Estimated by a model fitted to DFT

{"formula": "CoPt(101) on UO₃(110)", "xc": "ML-estimated r2SCAN+rVV10", "remark": "this method failed a lab check: work of separation", "ideal work of separation [J m⁻²]": 1.12}
{"formula": "Zr₃AlN(010) on NbAs₂(001)", "xc": "ML-estimated r2SCAN+rVV10", "ideal work of separation [J m⁻²]": 5.3}
{"formula": "Nb₅Te₄(100) on Zr₃GeO₈(101)", "xc": "ML-estimated r2SCAN+rVV10", "remark": "this method failed a lab check: work of separation", "ideal work of separation [J m⁻²]": 0.83}
{"formula": "LaSe(100) on Si(100)", "xc": "ML-estimated r2SCAN+rVV10", "remark": "this method failed a lab check: work of separation", "ideal work of separation [J m⁻²]": 1.7}
{"formula": "Hf₃Al₃C₅(0001) on MnF₂(101)", "xc": "ML-estimated r2SCAN+rVV10", "remark": "this method failed a lab check: work of separation", "ideal work of separation [J m⁻²]": 2.32}
{"formula": "cubic CuI(100) on BaHfN₂(001)", "xc": "ML-estimated r2SCAN+rVV10", "ideal work of separation [J m⁻²]": 1.1}
{"formula": "Co₂B(101) on AgScO₂(011̄2)", "xc": "ML-estimated r2SCAN+rVV10", "remark": "this method failed a lab check: work of separation", "ideal work of separation [J m⁻²]": 1.6}
{"formula": "LaRu₂(111) on CoSi₂(111)", "xc": "ML-estimated r2SCAN+rVV10", "ideal work of separation [J m⁻²]": 3.09}
{"formula": "HfC(100) on Mg₂Sn(110)", "xc": "ML-estimated r2SCAN+rVV10", "remark": "this method failed a lab check: work of separation", "ideal work of separation [J m⁻²]": 1.36}
{"formula": "TbTe(100) on SnF₃(100)", "xc": "ML-estimated r2SCAN+rVV10", "remark": "this method failed a lab check: work of separation", "ideal work of separation [J m⁻²]": 1.73}
{"formula": "Ga(001) on AcCl₃(101̄0)", "xc": "ML-estimated r2SCAN+rVV10", "remark": "this method failed a lab check: work of separation", "ideal work of separation [J m⁻²]": 0.3}
{"formula": "α-W(110) on Mo₅Si₃(100)", "xc": "ML-estimated r2SCAN+rVV10", "ideal work of separation [J m⁻²]": 4.91}
{"formula": "CuTe(001) on TiNiSn(100)", "xc": "ML-estimated r2SCAN+rVV10", "remark": "this method failed a lab check: work of separation", "ideal work of separation [J m⁻²]": 1.39}
{"formula": "Cu(100) on SrAl₄O₇(110)", "xc": "ML-estimated r2SCAN+rVV10", "remark": "this method failed a lab check: work of separation", "ideal work of separation [J m⁻²]": 1.32}
{"formula": "Al(111) on MgBe₂N₂(0001)", "xc": "ML-estimated r2SCAN+rVV10", "remark": "this method failed a lab check: work of separation", "ideal work of separation [J m⁻²]": 0.88}
{"formula": "Pnna BiNbO4(100) on Pmc21 ScAlN2(100) [wurtzite (11-20)]", "xc": "ML-estimated r2SCAN+rVV10", "ideal work of separation [J m⁻²]": 2.5}
{"formula": "HfB₁₂(100) on Cr₃C(011)", "xc": "ML-estimated r2SCAN+rVV10", "ideal work of separation [J m⁻²]": 5.21}
{"formula": "Ti₂GaN(0001) on V₃B₂(110)", "xc": "ML-estimated r2SCAN+rVV10", "ideal work of separation [J m⁻²]": 5.63}
{"formula": "Co₂FeAl(111) on Nb(111)", "xc": "ML-estimated r2SCAN+rVV10", "ideal work of separation [J m⁻²]": 4.91}
{"formula": "ScGe(111) on Nb₂AlC(0001)", "xc": "ML-estimated r2SCAN+rVV10", "ideal work of separation [J m⁻²]": 3.64}
{"formula": "Im-3m W(110) on P63/mmc Hf(10-10)", "xc": "ML-estimated r2SCAN+rVV10", "ideal work of separation [J m⁻²]": 5.04}
{"formula": "RhTe(101̄1) on Co₂B(211)", "xc": "ML-estimated r2SCAN+rVV10", "ideal work of separation [J m⁻²]": 3.12}
{"formula": "Rb₂TeCl₆(111) on PtS(100)", "xc": "ML-estimated r2SCAN+rVV10", "ideal work of separation [J m⁻²]": 0.66}
{"formula": "CaF₂(111) on GaAs(111)B", "xc": "ML-estimated r2SCAN+rVV10", "ideal work of separation [J m⁻²]": 0.48}